Values estimated by a neural network for real and hypothetical materials (not calculations):

Q: What does ML-r2SCAN+rVV10 with HSE06 band edges give for antifluorite-structured Li₂O(110) covered by Cu(001)?
A: The Schottky barrier Φn is 3.50 eV.

Q: What does ML-r2SCAN, quasi-harmonic to first order give for Mg1 O4 Sc2 (Cmc2₁, no. 36)?
A: The r2SCAN-calculated average linear thermal expansivity at T = 300 K is 9.7 10⁻⁶/K.

Task: estimate the ML-r2SCAN result for Mg3 O19 Ta7 (P6₃/m, no. 176).
Answer: high-frequency dielectric constant ε∞ (r2SCAN) 6.86

Q: What does ML-r2SCAN give for Mg1 O4 Y2 (Pnma, no. 62)?
A: The low-frequency dielectric constant is 16.6.

Q: What does ML-r2SCAN with hybrid band edges give for the a-Lu₂Zn₂Se₅/Si insulator-semiconductor interface (remark: a learned potential made the glass; this method failed a lab check)?
A: The conduction band offset (insulator relative to the semiconductor) is 1.10 eV.

Task: estimate the ML-r2SCAN with HSE06 band edges result for Hf-site Sn in Hf1 O6 Se1 Ti1 (P1̄, no. 2) (remark: further charges may be stable).
Answer: transition level ε(0/-) measured from the VBM 3.24 eV

Q: What does ML-r2SCAN give for CoRh3Ge8 (P42/n)?
A: The elastic shear modulus is 51 GPa.

Task: estimate the ML-r2SCAN+rVV10 with HSE06 band edges result for F-43m AlP(100) on P42/nmc Zn3P2(001).
Answer: valence band lineup (film measured from the substrate) -1.17 eV

Task: estimate the ML-r2SCAN+rVV10 with HSE06 band edges result for P-3m1 ZrTe2(0001) on Pmn21 Ag3PS4(010) (remark: this method failed a lab check).
Answer: Schottky barrier Φn 1.49 eV

Task: estimate the ML-r2SCAN result for Ni2 Sn2 Th1 (P4̄m2, no. 115).
Answer: enthalpy of formation -0.48 eV/atom

Task: estimate the ML-r2SCAN+rVV10 result for Ca₀.₆₇Mg₀.₃₃O glass (remark: a learned potential made the glass).
Answer: per-atom formation energy -2.92 eV/atom

Task: estimate the ML-r2SCAN result for lithium monophosphide (P2₁/c, no. 14).
Answer: enthalpy of formation -0.60 eV/atom

Q: What does ML-HSE06 give for Mo-site Re in In1 Li1 Mo3 O8 (P3m1, no. 156) (remark: further charges may be stable)?
A: The transition level ε(+/0) measured from the VBM is 1.31 eV.

Task: estimate the ML-r2SCAN+rVV10 result for Hg1 Mg2 Se3 (Cmc2₁, no. 36).
Answer: estimated energy gap 1.83 eV

Task: estimate the ML-r2SCAN result for Ni3 Pr2(001) surface (Cmce, no. 64).
Answer: surface energy γ 1.13 J/m^2

Q: What does ML-r2SCAN give for SrZr(BO3)2 (R-3)?
A: The high-frequency dielectric constant ε∞ (r2SCAN) is 3.20.

Task: estimate the ML-r2SCAN+rVV10 result for CoCN₄H₄ (P1̄, no. 2).
Answer: bulk elastic modulus 26.9 GPa

Q: What does ML-r2SCAN+rVV10 give for zircon-structured HfSiO₄(100) covered by La(111) (remark: this method failed a lab check)?
A: The ideal work of separation is 1.33 J/m^2.

Task: estimate the ML-HSE06 result for silicon nitride imide (Cmc2₁, no. 36).
Answer: enthalpy of formation -1.03 eV/atom

Q: What does ML-r2SCAN give for S8 Sc4 Sn1 (R3̄m, no. 166)?
A: The estimated energy gap is 0.17 eV.

Q: What does ML-r2SCAN with HSE06's shift give for amorphous Si29Ge7Te41Se23 (remark: a learned potential made the glass; this method failed a lab check)?
A: The estimated Tauc band gap is 1.31 eV.

Q: What does ML-r2SCAN+rVV10 give for Br17 Cd3 Li4 Rb3 Sr2(102) surface (Pnma, no. 62)?
A: The surface energy γ is 0.32 J/m^2.

Task: estimate the ML-r2SCAN+rVV10 result for P21/c La2SiO5(010) on P63/mmc V2AlC(0001) (remark: this method failed a lab check).
Answer: ideal work of separation 1.81 J/m^2

Q: What does ML-r2SCAN give for Cd1 Mg31 O32 (C2, no. 5)?
A: The high-frequency dielectric constant ε∞ (r2SCAN) is 3.07.

Task: estimate the ML-r2SCAN result for Au3 Cu11 (Cm, no. 8).
Answer: bulk elastic modulus 159 GPa

Task: estimate the ML-r2SCAN result for Ca3 In1 N3 (P2₁/c, no. 14).
Answer: ε_inf 6.11

Task: estimate the ML model of a dielectric-dependent hybrid + spin-orbit coupling result for a β-AlGaO₃/β-Al₀.₂₅In₀.₂₅Ga₁.₅O₃ heterostructure on β-AlIn₀.₂₅Ga₀.₇₅O₃(2̄01) (remark: this method failed a lab check).
Answer: valence band lineup (first layer measured from the second layer) -0.33 eV

Q: What does ML-HSE06 give for Zn3Ta2O8 (R-3m)?
A: The ε_inf is 3.60.

Task: estimate the ML-HSE06 result for Cu2 O5 Y2 (Pna2₁, no. 33).
Answer: ε_inf 4.04

Q: What does ML-r2SCAN+rVV10 on a learned potential's paths give for interstitial P (Pᵢ) diffusion in Al4 Be1 P4 Se1 (Pmn2₁, no. 31) (ion charge: 2, path: the easiest)?
A: The barrier height for migration is 0.98 eV.

Q: What does ML-r2SCAN give for amorphous Sn47In25Nb17Si11 oxide (remark: a learned potential made the glass)?
A: The static relative permittivity is 14.8.

Q: What does ML-r2SCAN give for Cd9 S2 Se5 Te2 (Pmn2₁, no. 31)?
A: The elastic shear modulus is 15.1 GPa.